Machine-learning estimates, not calculations

At the surrogate DFT-HSE06 level, O-vacancy-assisted migration of O-site Se in bixbyite Y2O3 (neutral charge state) shows a migration barrier of 2.84 eV.